A fitted model's guesses for materials that may not exist (not calculations):

With ML-r2SCAN, we obtain for the (10-10) facet of hexagonal Nb2GaN (niobium gallium nitride) (P63/mmc, hexagonal) a DFT-r2SCAN adsorption energy of atomic fluorine of -1.85 eV.

With ML-r2SCAN, we obtain for the (211) surface of ScPd4P2 (P42/mnm) a DFT-r2SCAN adsorption energy of atomic hydrogen of -0.40 eV.

With ML-RPBE, we obtain for the (110) facet of orthorhombic Zr2AlN (zirconium aluminum nitride) (Pmmn, orthorhombic) an energy of sulfur adsorption with the revised Perdew–Burke–Ernzerhof (RPBE) functional of -2.83 eV.

Calculations on the (001) facet of monoclinic Ag2MgZrO4 (silver magnesium zirconium oxide) (P2/m, monoclinic) with an ML model of the study of adsorption in HSE06+D4 (starting from r2SCAN's structures) yield an adsorption energy of fluorine from HSE06 with the D4 dispersion correction of 1.07 eV.

Calculations on tetragonal Mg-Pd-In compound Mg2PdIn(100) surface (P4/mmm, tetragonal) with ML-r2SCAN yield a DFT-r2SCAN adsorption energy of atomic sulfur of -2.07 eV.

With ML-RPBE, we obtain for the (010) surface of CuMg2ScW4O16 (P2/c) an energy of nitrogen adsorption with the revised Perdew–Burke–Ernzerhof (RPBE) functional of 2.15 eV.

With an ML model of the study of adsorption in HSE06 (starting from r2SCAN+rVV10's structures), we obtain for the (100) surface of Mn2Ni9Zn (P4/mmm) an adsorption energy E_ads of CO calculated with the HSE06 hybrid functional of -1.98 eV.

Calculations on the (0001) surface of Ni2Rh3 (P-3m1) with ML-RPBE yield a ΔE_CO* (RPBE) of -1.54 eV.

With ML-RPBE, we obtain for the (11-20) surface of Ta3SbN2 (P63/mmc) an energy of hydrogen adsorption with the revised Perdew–Burke–Ernzerhof (RPBE) functional of -0.57 eV.

With ML-RPBE, we obtain for rhombohedral Si4P3(0001) surface (R-3m, rhombohedral) a ΔE_OH* (RPBE) of 0.35 eV.

Calculations on the (111) facet of cubic PdGe2 (palladium germanide) (Fm-3m, cubic) with an ML model of the study of adsorption in HSE06 (starting from r2SCAN's structures) yield an adsorption energy E_ads of CO calculated with the HSE06 hybrid functional of -0.20 eV.

With ML-RPBE, we obtain for the (40-1) facet of monoclinic CeMn2I8 (cerium manganese iodide) (C2/m, monoclinic) an energy of nitrogen adsorption with the revised Perdew–Burke–Ernzerhof (RPBE) functional of 1.97 eV.